Predictions of a model fitted to DFT for possibly hypothetical materials (not calculations):

1L ZrNCl in contact with RhTe<sub>2</sub> was studied in ML-r2SCAN+rVV10, where its work per unit area to rigidly separate the interface equals 0.2 J m-2. Within ML-r2SCAN+rVV10, 1L α-In<sub>2</sub>Se<sub>3</sub> (tetrahedral In down) in contact with Ag (111) is found to have a work per unit area to rigidly separate the interface of 0.5 J m-2.